Estimates, from a fitted model

Each compound, then its ML-estimated band gap [eV]
Er2Ti1.9Hf0.1O7: 3.63
EuTe0.3O0.7: 1.43
K6TeI4: 3.67
TiDy0.22Zn0.469Pb0.201O3: 3.10
GeP2Se6 (space group R3): 1.81
CdHg3Se2Cl4: 2.35
CsBeAs (cesium beryllium arsenide): 1.55
GaPSeS2.91O0.09: 3.02
SnPbSe3 (tin lead selenide): 0.66
Be2KSbC3F2: 2.55
K2Zn0.97Hg0.03Te2 (potassium zinc mercury telluride) (space group Ibam): 2.85
TbSbO4: 4.09
Zr0.85Ba0.15PbS3 (zirconium barium lead sulfide): 1.36
NdCBrO3: 5.21
Ga0.32In1.68Se3: 1.93
ordered MnSe0.5S0.5: 2.92
SO2.7N0.3: 4.32
K2Mo3MnO11: 2.57
La0.96FeO2.4S0.6: 1.47
Zn8Sb5 (zinc antimonide): 0.48
EuSiHgSe4: 2.16
YI3O9: 4.25
YbSbS3: 1.28
Cu1.89Ag0.11ZnSnS4: 1.49